Surrogate-model predictions

beta-Ga2O3, substitutional Mo on the Ga sublattice paired with a F interstitial
functional: ML-predicted HSE06
binding energy (positive if they attract) (Mo_Ga(0) + F_i(-1) → Mo_Ga–F_i(-1)): 0.28 eV

α-Al2O3, As on O's site next to interstitial C
functional: estimated HSE06
association energy for As_O(-1) + C_i(0) → As_O–C_i(-1): 1.46 eV

wurtzite AlN, Nb substituting for Al and Nb substituting for Al on neighbouring sites
functional: ML-estimated HSE06
binding energy (positive if they attract) (Nb_Al(0) + Nb_Al(0) → Nb_Al–Nb_Al(0)): 1.13 eV

Si, Ge on a lattice site paired with a vanadium interstitial defect
functional: ML-estimated HSE
binding energy (positive if they attract) (Ge_Si(0) + vanadium_i(0) → Ge_Si–vanadium_i(0)): 0.03 eV

bulk 2H-MoS2, first-neighbour pair formed by Si occupying one S site and one Be atom in place of a host Mo atom
functional: ML-predicted HSE06
binding energy (attraction positive) for Be_Mo(0) + Si_S(0) + h⁺ → Be_Mo–Si_S(+1): 2.32 eV

2H-WSe2, Be interstitial beside an Al_W substitution
functional: estimated HSE06
binding energy (positive if they attract) (Al_W(-2) + Be_i(+1) → Al_W–Be_i(-1)): 2.39 eV

crystalline InGaZnO4, with Ga and Zn ordered in rows, complex of a single Nb atom replacing Ga and Y substituting for Zn at nearest-neighbour separation
functional: ML-predicted HSE06
binding energy in the neutral charge state: -0.42 eV

orthorhombic Si2N2O, complex of a single Zn atom replacing Si and O occupying one N site at nearest-neighbour separation
functional: ML-HSE06
binding energy associated with O_N(+1) + Zn_Si(-2) → O_N–Zn_Si(-1): 2.95 eV

hafnon, HfSiO4, F replacing an O atom next to Ga substituting for Si
functional: estimated HSE06
binding energy associated with F_O(-1) + Ga_Si(-1) → F_O–Ga_Si(-2): 0.34 eV

2H-WS2 (space group P63/mmc), interstitial Ni atom next to an interstitial N atom
functional: ML-estimated HSE06
stabilization energy of the pair in N_i(0) + Ni_i(0) → N_i–Ni_i(0): 0.82 eV

polar orthorhombic HfO2, nearest-neighbour pair of one Ni atom in an interstitial position and one Si atom in place of a host Hf atom
functional: ML-HSE06
pair binding energy at total charge -3: 1.1 eV

zinc-blende BAs, 1NN complex of the Co_i defect with Zr substituting for B
functional: surrogate HSE06
binding energy (positive if they attract) (between neutral defects): 0.41 eV

rutile SnO2 (space group P42/mnm), Na_i-Ni_i complex
functional: surrogate HSE06
binding energy in the neutral charge state: 0.2 eV

cubic InP (space group F-43m), single P interstitial and Lu at a site normally held by In side by side
functional: ML-predicted HSE06
binding energy evaluated at the conduction band's bottom: 0.36 eV

monoclinic ZrO2 (space group P21/c), nearest-neighbor pair of Zn on the Zr site and Sn replacing a Zr atom
functional: ML-predicted HSE06
pair binding energy for a Fermi level at the conduction band's bottom: -0.31 eV

tetragonal GeO2, nearest-neighbour pair of substitutional As on the Ge site and one Sc atom in place of a host Ge atom
functional: ML-estimated HSE06
fixed-charge binding energy for As_Ge(+1) + Sc_Ge(-1) → As_Ge–Sc_Ge(0): 0.6 eV

rhombohedral LaAlO3, Sn on the Al sublattice directly beside the Cd_Al substitutional defect
functional: ML-estimated HSE06
binding energy (positive if they attract) (between neutral defects): 4.49 eV

bixbyite In2O3 (space group Ia-3), B on the In site paired with Be in place of one In atom
functional: estimated HSE06
binding energy of the pair in charge state +1: 0.66 eV

hexagonal La2O3, C on La's site next to interstitial La
functional: estimated HSE06
binding energy (positive if they attract) (C_La(+1) + La_i(+3) → C_La–La_i(+4)): 1.04 eV

α-quartz SiO2 (space group P3221), interstitial H next to interstitial Na
functional: estimated HSE06
binding energy in the neutral charge state: 4.47 eV

rock-salt MgO, B_Mg substitutional defect with La on the Mg sublattice as its nearest neighbour
functional: ML-estimated HSE06
binding energy with pair and constituents neutral: 1.52 eV

zircon-type ZrSiO4, Cd_Si-Hf_Zr complex
functional: estimated HSE06
reaction energy gain for Cd_Si(+2) + Hf_Zr(0) → Cd_Si–Hf_Zr(+2): 0.13 eV

zinc-blende GaAs, W at a site normally held by Ga as a nearest neighbour of Cu substituting for Ga
functional: surrogate HSE06
binding energy (positive if they attract) (Cu_Ga(-1) + W_Ga(+1) → Cu_Ga–W_Ga(0)): 0.97 eV

cuprite Cu2O, complex of Mg in place of one Cu atom and a S_O substitution
functional: estimated HSE06
binding energy of the +1 complex: 0.03 eV